Throughout this document, values are a machine-learned model's estimates of what the named functional would produce, not calculations or measurements. Some random noise has been added.

The ML-predicted DFT-r2SCAN best-site segregation energy for an extra Ru atom between lattice sites at the interface between Sc and Si(001) (remark: an idealized interface) is -2.6 eV.
Entry for the Rh(111)/IrO2(101) interface after the addition of 4.1 atoms/nm² of B (remark: this method has passed no lab check, and failed one on pairs that react): ML-predicted r2SCAN+rVV10 work of separation = about 2.4 J/m².
Evaluating the segregation energy for substitutional P on the Ge site sitting between the TiSi2 film and the Ge(001) surface (remark: an idealized interface) with ML-predicted DFT-r2SCAN gives about -0.93 eV.
This section concerns a defect pair of W at an interstitial site and an Al substitutional on Si in sinoite (Si2N2O), whose binding energy Eb for neutral pair from neutral constituents (positive means attraction) in ML-predicted DFT-HSE06 is 5.4 eV.
The table lists the ML-predicted DFT-HSE06 binding energy (positive if they attract) (between neutral defects) for Ag on N's site next to Mo on Si's site in Si2N2O (Cmc21) as 2.28 eV.
The energy of segregation (dopant at the optimal interface site minus dopant in the semiconductor) obtained with ML-predicted DFT-r2SCAN for an interface between Y2O3 and Si(001) containing a single B atom replacing Si (remark: an idealized interface; a learned potential made the glass) is about -0.1 eV.
The table lists the ML-predicted DFT-r2SCAN work of separation for W(110) on Ti-terminated Ti5Si3(0001) with B at a coverage of 0.40 ML where the two meet (remark: not checked against measurements) as 4.7 J/m².
The relaxed interfacial work of separation for an interface holding F at a coverage of 0.39 ML between NiAl(110) and ZrSi(111) (remark: not checked against measurements), according to ML-predicted DFT-r2SCAN, is about 0.5 J/m².
The predicted binding energy (positive if they attract) (between neutral defects) for a complex of a Br-for-As substitution and a Mo-for-Ga substitution in zinc-blende gallium(III) arsenide, using ML-predicted DFT-HSE06, is about -0.1 eV.
For reference, the ML-predicted DFT-HSE06 binding energy for neutral pair from neutral constituents (positive = bound) for the Si_{Ce}–H_{i} complex in fluorite CeO2 is 2.0 eV.
System: the complex formed when an interstitial S atom joins the Bi2V complex in diamond cubic silicon; functional: ML-predicted DFT-HSE06; neutral-interstitial binding energy: about 2.90 eV.
At the ML-predicted DFT-r2SCAN level, the relaxed work of separation for CuAu(101)/Hf-terminated HfB2(0001) with S impurities at 1.2e15 cm⁻² between film and substrate (remark: not checked against measurements) is 0.5 J/m².
Note that the ML-predicted DFT-HSE06 E_bind (positive means attraction) for neutral pair from neutral constituents for an Au_In-Li_In pair in cubic In2O3 is 1.7 eV.
